According to ML-HSEsol, Sr3Mo2O9 (C2/c) (remark: without LO-TO splitting) has a highest Γ-point phonon frequency of 902 cm-1.
At the ML-r2SCAN meta-GGA level, the (010) surface of KCu2NbS4 (Ama2) (from the bulk band edges) shows an E_vac − E_VBM of 4.8 eV.
At the ML-r2SCAN+rVV10 with HSE06 band edges level, P3121 GeO2(10-11) on Pn-3m Cu2O(111) shows an E_v(GeO₂) - E_v(Cu₂O) of -3.2 eV.
According to ML-r2SCAN meta-GGA, hexagonal SnAgZr (P-62c, No. 190) has a plasma energy ħω_p of 1.7 eV.